Estimates for ideal, clean interfaces

When P6/mmm TaB2(0001) on R3c LiTaO3(11-20) is calculated with surrogate r2SCAN+rVV10 (remark: this method failed a lab check: work of separation), the ideal work of separation (W_sep) is 2.5 J m⁻².
When cubic LaMg (100) on a hexagonal Tm (0001) substrate is calculated with surrogate r2SCAN+rVV10, the ideal work of separation (W_sep) is 1.9 J m⁻².
We ran surrogate r2SCAN+rVV10 on P4/nmm InBi(102) on Fm-3m VH2(110) and found that its ideal work of separation (W_sep) is 1.1 J m⁻².
We ran surrogate r2SCAN+rVV10 on orthorhombic Cu2SnTe3 (101) on a tetragonal PdHg (110) substrate and found that its ideal work of separation (W_sep) is 1.2 J m⁻².
When trigonal Ce2N2Se (01-11) on a rhombohedral TlBiS2 (10-11) substrate is calculated with surrogate r2SCAN+rVV10, the ideal work of separation (W_sep) is 0.7 J m⁻².
When rhombohedral Ga2O3 (10-11) on a monoclinic ScNbO4 (010) substrate is calculated with surrogate r2SCAN+rVV10, the ideal work of separation (W_sep) is 1.4 J m⁻².
When hexagonal Tc (0001) on a cubic BAs (100) substrate is calculated with surrogate r2SCAN+rVV10 (remark: this method failed a lab check: work of separation), the ideal work of separation (W_sep) is 3.5 J m⁻².
We ran surrogate r2SCAN+rVV10 on a film of Ag (001) on CaTiO3 (100) (orthorhombic perovskite structure) (remark: this method failed a lab check: a work of adhesion's change between two substrates) and found that its separation work is 0.7 J m⁻².